# Estimates from a network trained on simulations for materials that may not exist (not calculations)

formula, method, shortest distance across [Å]
film of bcc Mo(110) on orthorhombic perovskite SrRuO3(101), ML-r²SCAN+rVV10, 2.02
Pm-3m LuMg(100) on P43212 ZnP2(001), ML-r²SCAN+rVV10, 2.60
film of β-YSF(10-10) on cubic CaTe(100), ML-r²SCAN+rVV10, 2.31
I41/amd Sn(110) on Pca21 ZrO2(100), ML-r²SCAN+rVV10, 2.19